Surrogate-model predictions

Task: estimate the ML-r2SCAN+rVV10 result for P63/mmc TiSe(10-10) on P4/nmm BaHI(001) (remark: this method failed a lab check: work of separation).
Answer: ideal work of separation (W_sep) 0.19 J m⁻²

Task: estimate the ML-r2SCAN+rVV10 result for LaZn(110) with a body-centered cubic W(100) overlayer.
Answer: ideal work of separation (W_sep) 3.77 J m⁻²

Task: estimate the ML-r2SCAN+rVV10 result for Tl(0001)/SrSnO3(001) (remark: this method failed a lab check: a work of adhesion's change between two substrates).
Answer: separation work 0.89 J m⁻²

Task: estimate the ML-r2SCAN+rVV10 result for Li2Se(111) with a W2C(101) overlayer (remark: this method failed a lab check: work of separation).
Answer: ideal work of separation (W_sep) 1.35 J m⁻²

Task: estimate the ML-r2SCAN+rVV10 result for BaSi2O5(100) with a Ga(100) overlayer (remark: this method failed a lab check: work of separation).
Answer: ideal work of separation (W_sep) 0.46 J m⁻²

Task: estimate the ML-r2SCAN+rVV10 result for P42/n Zr3Ge(100) on P63/mmc CuAlO2(10-10) (remark: this method failed a lab check: work of separation).
Answer: ideal work of separation (W_sep) 2.07 J m⁻²

Task: estimate the ML-r2SCAN+rVV10 result for Fm-3m VH2(111) on Pm-3n Nb3Sn(110).
Answer: ideal work of separation (W_sep) 3.62 J m⁻²

Task: estimate the ML-r2SCAN+rVV10 result for BeO2H2(101) with a rhombohedral Al2O3(0001) overlayer.
Answer: ideal work of separation (W_sep) 1.04 J m⁻²

Task: estimate the ML-r2SCAN+rVV10 result for Pt2Si(101) with a CoGe(100) overlayer.
Answer: ideal work of separation (W_sep) 2.67 J m⁻²

Q: What does ML-r2SCAN+rVV10 give for MgGeAs2(110) with an Y2C3(110) overlayer (remark: this method failed a lab check: work of separation)?
A: The ideal work of separation (W_sep) is 2.04 J m⁻².

Q: What does ML-r2SCAN+rVV10 give for ScB2(10-11) with a TmAu(110) overlayer?
A: The ideal work of separation (W_sep) is 2.52 J m⁻².

Task: estimate the ML-r2SCAN+rVV10 result for I4/mmm Ba2PbO4(001) on F-43m GaN(100).
Answer: ideal work of separation (W_sep) 2.55 J m⁻²

Task: estimate the ML-r2SCAN+rVV10 result for Ag2SeO4(111) with a Ni3S2(10-11) overlayer (remark: this method failed a lab check: work of separation).
Answer: ideal work of separation (W_sep) 0.88 J m⁻²

Task: estimate the ML-r2SCAN+rVV10 result for Pt2Ge3(100) with a Ti2Se(110) overlayer.
Answer: ideal work of separation (W_sep) 3.47 J m⁻²

Task: estimate the ML-r2SCAN+rVV10 result for Fm-3m Au(111) on C2/m Ga2O3(100) (remark: this method failed a lab check: work of separation).
Answer: ideal work of separation (W_sep) 0.64 J m⁻²

Task: estimate the ML-r2SCAN+rVV10 result for Tl(0001)/GaN(10−10) (remark: this method failed its lab check).
Answer: separation work 0.85 J m⁻²

Q: What does ML-r2SCAN+rVV10 give for RbGeI3(110) with a LaPb3(100) overlayer (remark: this method failed a lab check: work of separation)?
A: The ideal work of separation (W_sep) is 0.58 J m⁻².

Q: What does ML-r2SCAN+rVV10 give for BaS(100) with a NiSi2(111) overlayer (remark: this method failed a lab check: work of separation)?
A: The ideal work of separation (W_sep) is 0.64 J m⁻².

Q: What does ML-r2SCAN+rVV10 give for PaIr3(100) with a FeB(001) overlayer?
A: The ideal work of separation (W_sep) is 4.74 J m⁻².

Q: What does ML-r2SCAN+rVV10 give for SiO2(100) [I-42d] with a V2GaC(0001) overlayer (remark: this method failed a lab check: work of separation)?
A: The ideal work of separation (W_sep) is 3.02 J m⁻².

Task: estimate the ML-r2SCAN+rVV10 result for CaPtF6(01-12) with a rhombohedral InSe(0001) overlayer.
Answer: ideal work of separation (W_sep) 0.22 J m⁻²

Task: estimate the ML-r2SCAN+rVV10 result for Cu2HgSiTe4(001) with a PbZrO3(001) overlayer.
Answer: ideal work of separation (W_sep) 0.75 J m⁻²

Q: What does ML-r2SCAN+rVV10 give for P4/mmm BaNb4O6(001) on P63/mmc Cr2AlC(10-10)?
A: The ideal work of separation (W_sep) is 1.29 J m⁻².

Q: What does ML-r2SCAN+rVV10 give for Al(111) with a NbRh3(111) overlayer?
A: The ideal work of separation (W_sep) is 5.04 J m⁻².